# A fitted model's guesses for real and hypothetical materials (not simulated directly)

With ML-r²SCAN+rVV10 with HSE06 band edges, we obtain for cubic BN (110) on a rhombohedral NaHF$_2$ (01-12) substrate a valence band step from NaHF$_2$ to BN of 4.01 eV.